Ga₆TiCa₂ [P3̄m1, #164] by ML-r²SCAN → interband ε2 (5 eV) 6.90
Sr₆Ge₂Au [P3̄1m, #162] by ML-r²SCAN → interband ε2 (5 eV) 3.83
ScO₂Au₉ [P4/mmm, #123] by ML-r²SCAN → interband ε2 (5 eV) 6.13
SnYNi₄ [C2/m, #12] by ML-r²SCAN → interband ε2 (5 eV) 7.32
Al₂ZnPd₄Hf [R3̄m, #166] by ML-r²SCAN → interband ε2 (5 eV) 8.17
Ni₆Cu₂Ga₂Ca₂Sb [R3m, #160] by ML-r²SCAN → interband ε2 (5 eV) 6.05
InPd₂Dy [P6₃/mmc, #194] by ML-r²SCAN → interband ε2 (5 eV) 6.73
Zn₆CuLa [P4/mmm, #123] by ML-r²SCAN → interband ε2 (5 eV) 6.29
Ti2Co2Ga [P4/mbm] by ML-r²SCAN → interband ε2 (5 eV) 9.4
Au₂Mg₇Ba₃ [P2/m, #10] by ML-r²SCAN → interband ε2 (5 eV) 2.66
Ta₄C₂As [P6₃/mmc, #194] by ML-r²SCAN → interband ε2 (5 eV) 11.1
AuAgH [P4/mmm, #123] by ML-r²SCAN → interband ε2 (5 eV) 4.80
Ga₄Zn₂Zr [Cmmm, #65] by ML-r²SCAN → interband ε2 (5 eV) 7.34
AgCrB4 [P6/mmm] by ML-r²SCAN → interband ε2 (5 eV) 7.92
AlTi₂As₃ [P4̄m2, #115] by ML-r²SCAN → interband ε2 (5 eV) 14.9
Al₅Ni₈Mn₇ [I4/mmm, #139] by ML-r²SCAN → interband ε2 (5 eV) 7.80
Ti₂NbHfLa [I4̄m2, #119] by ML-r²SCAN → interband ε2 (5 eV) 7.62
Rh₃FeAl₈Ba₆ [C2/m, #12] by ML-r²SCAN → interband ε2 (5 eV) 4.43
HfTa5Nb4 [P4/mmm] by ML-r²SCAN → interband ε2 (5 eV) 19.1
Al₂PPb₅ [P4/mbm, #127] by ML-r²SCAN → interband ε2 (5 eV) 4.80
Y5Mg4P [P4/mmm] by ML-r²SCAN → interband ε2 (5 eV) 5.07
Zn₂Au₆Mg [P3̄m1, #164] by ML-r²SCAN → interband ε2 (5 eV) 4.27
Cu₂SrP₃ [Cmcm, #63] by ML-r²SCAN → interband ε2 (5 eV) 8.48
Zn₁₇Mg₂La₄Ba₂Sb₆ [Cmmm, #65] by ML-r²SCAN → interband ε2 (5 eV) 6.48
Zn₆Ag₅Mg [R3̄m, #166] by ML-r²SCAN → interband ε2 (5 eV) 2.68
LuCuCa2Ga [Imm2] by ML-r²SCAN → interband ε2 (5 eV) 4.92
Ca2Pd3PtSb4 [P-4m2] by ML-r²SCAN → interband ε2 (5 eV) 7.09
Al₇Ti₆ [R3̄m, #166] by ML-r²SCAN → interband ε2 (5 eV) 10.6
Zn₆TiMg [P4/mmm, #123] by ML-r²SCAN → interband ε2 (5 eV) 5.76
AgNiSm₂C [P4/mmm, #123] by ML-r²SCAN → interband ε2 (5 eV) 5.61
AlAu₄Mg₂Ba [R3̄m, #166] by ML-r²SCAN → interband ε2 (5 eV) 3.69
Rh₆Ag₃Co₂Ca [Pm, #6] by ML-r²SCAN → interband ε2 (5 eV) 5.16